# Learned estimates of DFT results for materials that may not exist

Zr5Ag4Ge6Rh5 (Pbam) by ML-r²SCAN → elastic tensor component C13 114 GPa
Sr2Ag4In3Al (P-4m2) by ML-r²SCAN → elastic tensor component C13 53 GPa
Zn2RuZr5 (No. 139) by ML-r²SCAN → elastic tensor component C13 94 GPa
Ag2BaMgP2 (No. 164) by ML-r²SCAN → elastic tensor component C13 33 GPa
Pd2NiK2O6 (No. 12) by ML-r2SCAN+U → elastic tensor component C13 45 GPa
Y3PdIr2AlSn2 (Amm2) by ML-r²SCAN → elastic tensor component C13 100 GPa
RuPd2MgGe (No. 123) by ML-r²SCAN → elastic tensor component C13 118 GPa
Ru2Ca3Ge7 (No. 53) by ML-r²SCAN → elastic tensor component C13 54 GPa
SrP2F12 (No. 1) by ML-r2SCAN+rVV10 → elastic tensor component C13 13 GPa
Pt19Sr5 (No. 166) by ML-r²SCAN → elastic tensor component C13 110 GPa
NiPdTa (No. 129) by ML-r²SCAN → elastic tensor component C13 163 GPa
Pd7Mn3 (No. 12) by ML-r²SCAN → elastic tensor component C13 119 GPa
Hf24H26Cl2N4O12 (No. 13) by ML-r2SCAN+rVV10 → elastic tensor component C13 66 GPa
InAg3Y4 (No. 166) by ML-r²SCAN → elastic tensor component C13 44 GPa
Sc6SiC2S3 (No. 12) by ML-r²SCAN → elastic tensor component C13 59 GPa
IrNb3Ta2 (No. 166) by ML-r²SCAN → elastic tensor component C13 162 GPa